Rough figures, taken from calculations and perturbed at random.

Checked the approximate HSE06 pairing energy (neutral defects, positive = bound) for the magnesium–yttrium complex (Mg_Hf–Y_Zr) in ZrHfO4 (Pc, alloy with ordered site occupancy) (remark: the host may rearrange around Mg_Hf–Y_Zr(0); the host may rearrange around Mg_Hf(0)) and got 1.16 eV.
Property: pairing energy (neutral defects, positive = bound); system: the silicon–yttrium complex (Si_Al–Y_Al) in wurtzite AlN (P63mc); approximate HSE06 value: about 0.44 eV.
Going by approximate HSE06, the pairing energy (neutral defects, positive = bound) for the hafnium–tin complex (Hf_In–Sn_Ga) in ZnGaInO4 (P2/m, alloy with ordered site occupancy) (remark: Hf_In–Sn_Ga(+2) can rearrange into a lower defect) should be about 0.1 eV.
For the calcium–strontium complex (Ca_Hf–Sr_Hf) in monoclinic HfO2 (remark: the host may rearrange around Ca_Hf–Sr_Hf(0); the host may rearrange around Ca_Hf(0); the host may rearrange around Sr_Hf(0)), approximate HSE06 gives the pairing energy (neutral defects, positive = bound) as 0.57 eV.
Within the approximate HSE06 approximation, the pairing energy (neutral defects, positive = bound) for the germanium–vacancy complex (Ge_La–V_O) in hexagonal La2O3 takes the value about 2.44 eV.
If you need the pairing energy (neutral defects, positive = bound) for the germanium–titanium complex (Ge_Ga–Ti_Ga) in beta-Ga2O3, approximate HSE06 gives 0.3 eV.
Based on approximate HSE06, the pairing energy (neutral defects, positive = bound) for the scandium–nitrogen complex (Sc_Al–N_i) in wurtzite AlN (P63mc) is estimated at 0.7 eV.
The approximate HSE06 prediction for the pairing energy (neutral defects, positive = bound) of the strontium–zirconium complex (Sr_Hf–Zr_Hf) in ferroelectric orthorhombic HfO2 is 0.4 eV.
What does approximate HSE06 give for the pairing energy (neutral defects, positive = bound) of the aluminum–aluminum complex (Al_Zn–Al_Zn) in zinc-blende ZnSe (F-43m)? about -0.09 eV.
This section concerns the boron–tin complex (B_Ge–Sn_Ge) in zinc-blende SiGe (alloy with ordered site occupancy) (remark: B_Ge–Sn_Ge(-1) can rearrange into a lower defect; Sn_Ge(0) can rearrange into a lower defect), whose pairing energy (neutral defects, positive = bound) in approximate HSE06 is 0.0 eV.
For reference, the approximate HSE06 pairing energy (neutral defects, positive = bound) for the hafnium–oxygen complex (Hf_In–O_i) in cubic In2O3 is about 0.57 eV.
The approximate HSE06 functional places the pairing energy (neutral defects, positive = bound) for La on Zr's site next to Si on Hf's site in HfZrO4 (Pc, an ordered alloy) at 1.3 eV.
